Surrogate-model predictions

Crystal & Theory & Remark & Work of separation [J/m2] \\
\hline
tetragonal PtS(110) on a rhombohedral CaPdF6(11-20) substrate & ML-estimated r²SCAN+rVV10 & - & 0.91 \\
triclinic Nb2Se9(001) on a tetragonal InGaAs2(001) [zincblende (100)] substrate & ML-estimated r²SCAN+rVV10 & - & 0.54 \\
hexagonal Hf5Si3(10-11) on a TaN(10-11) (P-62m) substrate & ML-estimated r²SCAN+rVV10 & - & 3.29 \\
cubic LaPb3(100) on a cubic RuAl(100) substrate & ML-estimated r²SCAN+rVV10 & - & 3.56 \\
Re(0001) on a CeO2(111) (fluorite structure) substrate & ML-estimated r²SCAN+rVV10 & this method failed a lab check: a work of adhesion's change between two substrates & 2.22 \\
cubic TaN(100) on a cubic NaCl(110) substrate & ML-estimated r²SCAN+rVV10 & this method failed a lab check: work of separation & 0.47 \\
CsCl-type TmTl(111) on an orthorhombic ZrGe2(010) substrate & ML-estimated r²SCAN+rVV10 & - & 2.41 \\
cubic MgAg(110) on a rhombohedral Y2C(0001) substrate & ML-estimated r²SCAN+rVV10 & - & 2.07 \\
α-Al(111) on a tetragonal Hf3Te2(001) substrate & ML-estimated r²SCAN+rVV10 & - & 0.42 \\
cubic Ca(111) on a tetragonal WSi2(110) substrate & ML-estimated r²SCAN+rVV10 & - & 2.29 \\
P63/mmc AuSn(10-11) on P63/mmc PtSb(10-11) & ML-estimated r²SCAN+rVV10 & - & 2.25 \\
cubic Fe4N(100) on a hexagonal YB2(11-20) substrate & ML-estimated r²SCAN+rVV10 & - & 3.86 \\
P21/m HfTe3(001) on P4/nmm LaCuOSe(100) & ML-estimated r²SCAN+rVV10 & this method failed a lab check: work of separation & 0.54 \\
Fm-3m LiBr(100) on R-3m CaCN2(01-12) & ML-estimated r²SCAN+rVV10 & - & 0.38 \\
P-6m2 MoP(0001) on F-43m NdPdBi(100) & ML-estimated r²SCAN+rVV10 & this method failed a lab check: work of separation & 2.77 \\
P-31c Ti6O(0001) on P63/mmc Zn(0001) & ML-estimated r²SCAN+rVV10 & - & 3.07 \\
tetragonal MoSi2(001) on a cubic BaNbO3(100) substrate & ML-estimated r²SCAN+rVV10 & - & 1.85 \\
I4/mmm ZrH2(101) on R3m Ga3PO7(11-20) & ML-estimated r²SCAN+rVV10 & this method failed a lab check: work of separation & 2.52 \\
WC-type ZrTe(10-10) on a tetragonal Y2BiO2(101) substrate & ML-estimated r²SCAN+rVV10 & - & 0.75 \\
cubic NbC(100) on a hexagonal Ti(10-10) substrate & ML-estimated r²SCAN+rVV10 & - & 3.67 \\
fcc Cu(111) on a hexagonal Be(10-11) substrate & ML-estimated r²SCAN+rVV10 & - & 3.8 \\
Pt(111) on TiN(110) (rock salt structure) & ML-estimated r²SCAN+rVV10 & this method has passed no lab check, and failed one on pairs that react & 4.02 \\
rhombohedral AlF3(10-14) on a Th3P4-type Th3Sb4(110) substrate & ML-estimated r²SCAN+rVV10 & - & 1.23 \\
cubic TbHg(100) on a rhombohedral NiTiO3(0001) substrate & ML-estimated r²SCAN+rVV10 & this method failed a lab check: work of separation & 3.42 \\